- lanthanum oxybromide (LaOBr) (No. 129), at a temperature of 300 K: ML-r2SCAN+rVV10 isotopically pure lattice thermal conductivity 5.9 W/(m K)
- HgCd2BeO4 (Pmn21): ML-DFT-r2SCAN predicted Eg 0.36 eV
- Ta₄ZrLu₃Sr₈O₂₄ (No. 221), neutral O vacancy defect (VO), O-rich: ML-DFT-r2SCAN formation energy E_f 6.70 eV
- Ni₃Si(110) [Pm-3m] on MgO(100) [Fm-3m]: ML-r2SCAN+rVV10 (remark: this method failed a lab check) work of separation W_sep 1.43 J/m^2
- Ia-3 La2O3(110) on P21/c LaTaO4(001), fit 2: ML-r2SCAN+rVV10 with HSE06 band edges valence band offset Ev(film) − Ev(substrate) 0.13 eV
- AgSbH₂Cl₈ (No. 12): ML-r2SCAN+rVV10 me* 1.37 mₑ
- Rb4La6Y3Mg3N9 (Immm): ML-r2SCAN+rVV10 modulus of rigidity 16.5 GPa
- amorphous Ti56S44 oxynitride with 11% N: ML-DFT-r2SCAN (remark: a learned potential made the glass) predicted gap with tail states 2.17 eV
- Ba0.5Pb0.5HfO3/Sr0.5Pb0.5SnO3 on PrScO3(001): an ML model of a dielectric-dependent hybrid + SOC (remark: this method failed a lab check) valence band offset Ev(first layer) − Ev(second layer) 0.12 eV
- HgK₄As₂ (No. 212), (211) surface plane: ML-DFT-r2SCAN VBM depth below vacuum 2.29 eV
- La₄PN₂ (No. 63), (113) surface plane: ML-DFT-r2SCAN surface energy σ 0.75 J/m^2
- manganese diselenide (MnSe₂) (No. 58), Mn–Se exchange defect, charge: 0: ML-DFT-r2SCAN formation energy of a pair of neighbouring anti-site defects 2.86 eV